Machine-learning estimates, not calculations

Compound  Functional  Remark  Work of separation [J/m²]
HfRu (110) (Pm-3m) deposited on RbCaF3 (100) (Pm-3m)  ML-r²SCAN+rVV10  this method failed a lab check: work of separation  1.16
YZn (100) (Pm-3m) deposited on Ti2GaC (0001) (P63/mmc)  ML-r²SCAN+rVV10  -  3.54
YbHg (100) (Pm-3m) deposited on Sb2Te2Se (0001) (R-3m)  ML-r²SCAN+rVV10  this method failed a lab check: work of separation  1.86
MgSc2S4 (110) (Fd-3m) deposited on Cu2SiSe3 (010) (Cc)  ML-r²SCAN+rVV10  -  0.67
Fe (110) in contact with andalusite-structured Al2SiO5 (001)  ML-r²SCAN+rVV10  this method failed a lab check: a work of adhesion's change between two substrates  1.02
P63/mmc Tc(0001) on P63/mmc V2GaC(0001)  ML-r²SCAN+rVV10  -  5.66
PtSe2 (0001) (P-3m1) deposited on Ta2C (01-11) (P-3m1)  ML-r²SCAN+rVV10  -  1.66
HfZrO4 (001) (P-1) [baddeleyite (001)] deposited on Cs2ZrCl6 (100) (Fm-3m)  ML-r²SCAN+rVV10  -  0.33
YI3 (0001) (R-3) deposited on ZnS (10-10) (P63mc)  ML-r²SCAN+rVV10  -  0.21
Be (0001) (P63/mmc) deposited on LiRhO2 (10-14) (R-3m)  ML-r²SCAN+rVV10  this method failed a lab check: work of separation  2.56
Ti6O (10-10) (P-31c) deposited on Os (10-11) (P63/mmc)  ML-r²SCAN+rVV10  -  5.74
YCuS2 (100) (Pnma) deposited on BiOI (001) (P4/nmm)  ML-r²SCAN+rVV10  -  0.28